crystal	space group	case	theory	remark	result
Cu4Au2Al	Cmmm	-	ML-DFT (r2SCAN)	-	−ε1/ε2 at 633 nm 1.2
Bi12Y2Sr27Te30	C2	-	ML-r²SCAN + spin-orbit coupling	-	spin splitting of the valence band 2.3 meV
VMo6Rb2Br18	P3	temperature: 300 K	ML-r²SCAN+U	-	lattice thermal diffusivity 0.30 mm²/s
CuScO5V	Pnma	-	ML-hybrid DFT (HSE06)	-	index of refraction 2.0
V4Mn3Rh	P4/mmm	-	ML-DFT (r2SCAN)	-	unscreened Drude plasma frequency ħω_p 4.3 eV
WRh5Fe2	I4/mmm	-	ML-DFT (r2SCAN)	-	transport spin polarization 3 %
Co9GaMn10Ge15	C2/m	-	ML-DFT (r2SCAN)	-	volume-specific absorption cross-section σ_abs/V of a small sphere in H₂O (400–700 nm) 14 μm²/μm³
CrMg2BaN4	Pmn21	-	ML-r²SCAN shifted to the HSE06 gap	-	Abbe number Vd 9
Al70Co12Nb18 glass	-	-	ML-DFT (r2SCAN)	a learned potential made the glass	average bond distance 2.78 Å
CsBH4	P42/nmc	(110) surface, from the bulk band edges	ML-DFT (r2SCAN)	-	electron affinity (EA) 0.5 eV
CaAuCuZn	R3m	-	ML-DFT (r2SCAN)	-	spectral extent of optical hyperbolicity 0.00 eV
WRhAl4Be2Mn3	P4/mmm	-	ML-DFT (r2SCAN)	-	T_MFA 990 K
TlPOSe2	Pnna	-	ML-r²SCAN+rVV10	-	cohesive energy 3.5 eV atom⁻¹
CuKBO3	P213	-	ML-r²SCAN+U	-	largest atomic magnetic moment 0.7 μ_B
LiGaC2N4	Pbcn	-	ML-DFT (r2SCAN)	-	arithmetic mean of the phonon frequencies 584 cm⁻¹
Co4ZnB4	Immm	-	ML-DFT (r2SCAN)	-	bulk-to-shear modulus ratio 2.1
MnLiFrTe2	I-4m2	-	ML-r²SCAN+rVV10	-	ab-plane hole mass 1.1 m_0
Pd3LaGe	Imma	-	ML-DFT (r2SCAN)	-	stiffness coefficient c13 96 GPa
Al6AsRhSe11	Pna21	-	ML-r²SCAN + spin-orbit coupling	-	r2SCAN+SOC band gap 1.0 eV
CaTi(NO3)2	Pbcn	-	ML-r²SCAN + spin-orbit coupling	-	SOC-induced spin-splitting parameter α (conduction band) 0.000 eV Å
Ta4Tl2O11	C2/m	-	ML-r²SCAN+rVV10	-	net spin moment 0.00 μ_B/atom
GaNi2Li	P3m1	-	ML-DFT (r2SCAN)	-	largest atomic magnetic moment 0.26 μ_B
Na2PrWO4(PO4)	Ibca	-	ML-DFT (r2SCAN)	-	energy distance from the lowest conduction band to the next 0.0 eV
SnGa4S8	R3m	-	ML-DFT (r2SCAN)	-	me* along c 0.20 m_0
Pt3Sn(111) on W-ended W2B(001) (CuAl2 structure)	-	-	ML-r²SCAN+rVV10	this method failed a lab check	Young's contact angle 0 degrees
Mo5Pt4Hf	P4/mmm	-	ML-DFT (r2SCAN)	-	interband contribution to ε2 at 0.5 eV 80
Zn6Au5	Immm	-	ML-DFT (r2SCAN)	-	Poisson ratio 0.42
Sn2Ni3BeGe2Sb8	I-4	-	ML-GW (G₀W₀@r²SCAN)	-	estimated SOC-corrected band gap 0.3 eV
CoPd6Ba2As	R-3m	-	ML-DFT (r2SCAN)	-	interband contribution to ε2 at 1.5 eV 22
PdGe on 6H-SiC(0001)	-	-	ML-r²SCAN with HSE06 band edges	this method failed a lab check	p-type Schottky barrier 1.5 eV
GaPtPdNi	F-43m	-	ML-DFT (r2SCAN)	-	largest spin magnetic moment in an atom-centered sphere 0.5 μ_B
MnRb4Br6	R-3c	-	ML-r²SCAN+rVV10	-	crystal density 3.8 g/cc